- Cs3PdPb4 (110) surface (Pmmn): ML-r²SCAN vacuum work function 1.82 eV
- Y4Ni3Zn (Pmm2): ML-r²SCAN incompressibility 74 GPa